Learned estimates of DFT results for materials that may not exist (not first-principles results).

Q: What does ML-r2SCAN meta-GGA give for the (310) surface of Zr2Ag2Ru (P4/mbm)?
A: The surface energy is 1.50 J/m2.